Machine-learning estimates, not calculations

* R-3m PtCoO2(01-12) on P-3m1 Ta2C(0001): ML-r²SCAN+rVV10 work of separation W_sep 4.45 J/m^2
* CuAl₂(211) on top of BaAg₂(011): ML-r²SCAN+rVV10 work of separation W_sep 1.6 J/m^2
* Sn(100) on top of MgGeP₂(110): ML-r²SCAN+rVV10 (remark: this method failed a lab check: work of separation) work of separation W_sep 0.82 J/m^2
* Zn(0001)/MgAl₂O₄(001) (spinel structure): ML-r²SCAN+rVV10 (remark: this method failed a lab check: a work of adhesion's change between two substrates) work of separation W_sep 0.43 J/m^2
* Pnma Nb2C(201) on Pmn21 Cu3AsS4(010): ML-r²SCAN+rVV10 (remark: this method failed a lab check: work of separation) work of separation W_sep 3.5 J/m^2
* CoAl(110) on top of Co₂MnGa(111): ML-r²SCAN+rVV10 work of separation W_sep 4.33 J/m^2
* PdSb₂(110) on top of HoMg(110): ML-r²SCAN+rVV10 work of separation W_sep 2.7 J/m^2
* Ni(001) on BN(0001) (layered boron nitride structure): ML-r²SCAN+rVV10 (remark: this method failed its lab check) work of separation W_sep 0.54 J/m^2
* AuZn(110) on top of Sc₂Si₂O₇(110): ML-r²SCAN+rVV10 (remark: this method failed a lab check: work of separation) work of separation W_sep 0.66 J/m^2
* BaNbO₃(100) on top of Ca₄As₂O(001): ML-r²SCAN+rVV10 (remark: this method failed a lab check: work of separation) work of separation W_sep 1.11 J/m^2
* TiSi₂(021) [Cmcm] on top of CaO(100): ML-r²SCAN+rVV10 (remark: this method failed a lab check: work of separation) work of separation W_sep 1 J/m^2
* SrSnO₃(001) on top of GaAs(110): ML-r²SCAN+rVV10 work of separation W_sep 1.44 J/m^2